Estimates, from a fitted model

Columns: ML-estimated H_V [GPa]; ML-estimated shear modulus [GPa]
TbPO = 8 61
Ti2PtC (P63/mmc) = 6.5 101
ZrCd = 1.6 37.3
HfAg2Se2S = 1.4 18.6
cobalt chromium iron germanide Co₁.₇Cr₀.₃FeGe = 5.9 75
potassium zirconium iodide K₂ZrI₆ = 0.63 6.0
Ba-Cd-Be compound BaCd₂Be₂ = 2.9 23.5
mercury terbium silver telluride HgTbAgTe₃ = 1.2 16.8